Provenance: each value below was estimated by a machine-learned model emulating the named method, and none was calculated or measured. Some random noise has been added.

The entry for one Ag atom in an interstitial position placed at the Cd-on-Si (100) interface (remark: an idealized interface) records the ML-predicted r²SCAN energy of segregation (dopant at the optimal interface site minus dopant in the semiconductor) as about -2.49 eV.
Based on ML-predicted HSE, the trap binding energy (last interstitial only, all species neutral, positive if trapped) for an extra Au atom between lattice sites trapped by a single BV defect in diamond-cubic germanium (No. 227) is estimated at 4.8 eV.
Density functional theory with ML-predicted r2SCAN+rVV10 puts the relaxed work of separation (cost per unit area of detaching the film, with the impurity on the more favourable face) for Co (0001) on A-type sesquioxide-type La2O3 (0001) with 5.0 atoms of C per square nanometre between them (remark: this method failed a lab check: a work of adhesion's change between two substrates) at 0.84 J/m^2.
According to ML-predicted HSE, the binding energy (positive if they attract) (between neutral defects) for O_Si–Sr_Si in diamond cubic silicon equals 3.84 eV.
Checked the ML-predicted r²SCAN relaxed work of adhesion for Cu (111) on scheelite-type HfGeO4 (001) with O at a dose of 4.3e14 cm^-2 between them (remark: not checked against measurements) and got 1.01 J/m^2.
Evaluating the segregation energy (best interface site versus semiconductor bulk, negative values favour pile-up) for the Nb_i defect at an interface site in the Sc/Si (100) stack (remark: an idealized interface) with ML-predicted r²SCAN gives -2.1 eV.
When orthorhombic perovskite-type LaScO3 (100) coated with Zn (0001), with B impurities at 6.6e14 cm⁻² at the boundary (remark: this method failed a lab check: a work of adhesion's change between two substrates) is treated with ML-predicted r2SCAN+rVV10, the relaxed interfacial work of separation is 1.3 J/m^2.
Next is a pair made of an iron interstitial and a ruthenium dopant on a hafnium site in monoclinic HfO2, where ML-predicted HSE puts the binding energy (positive if they attract) (between neutral defects) at about 5.3 eV.
With ML-predicted HSE, the E$_{b}$ for neutral pair from neutral constituents (energy released on pairing) for Sr on In's site next to interstitial Ni in zinc-blende InP (F-43m) is 1.3 eV.
ML-predicted HSE | interstitial Mn held at a dopant-vacancy complex of composition As4V in diamond-cubic germanium (Fd-3m, cubic) (remark: all defects neutral) | interstitial-to-cluster binding energy | 3.10 eV
The ML-predicted r²SCAN number for the best-site segregation energy (interface minus semiconductor interior) of Se at a site normally held by Si at the ErBi/Si (111) interface (remark: an idealized interface) is about -2.5 eV.
As for a vacancy decorated with one Be on adjacent substitutional sites in diamond-cubic germanium (Fd-3m) with the F_i defect attached, the sequential binding energy (energy with which the preformed neutral cluster holds one further neutral interstitial) with ML-predicted HSE comes out at 2.4 eV.
In the case of the Pt/Ge (110) interface with substitutional B on the Ge site (remark: an idealized interface), the dopant segregation energy (best interface site relative to the semiconductor interior, negative if the interface is preferred) from ML-predicted r²SCAN is -0.42 eV.
Checked the ML-predicted HSE binding energy Eb for neutral pair from neutral constituents (positive = bound) for Re on Si's site next to interstitial Co in HfSiO4 (I41/amd) and got 5.5 eV.
What does ML-predicted HSE give for the binding energy of the complex (positive = bound) for neutral defects of Cl replacing As paired with Si replacing As in zincblende BAs? 1.67 eV.
What does ML-predicted HSE give for the pair binding energy (energy cost of separating the pair) for neutral defects of the complex formed by a substitutional nitrogen impurity at the arsenic site and a tungsten interstitial in CuAu-I ordered In0.5Ga0.5As (atomically ordered alloy)? 2.44 eV.
At the ML-predicted r²SCAN level, the segregation energy per dopant atom for PdGe on Si (111) with the Zr_i defect at the interface (remark: an idealized interface) is -2.2 eV.
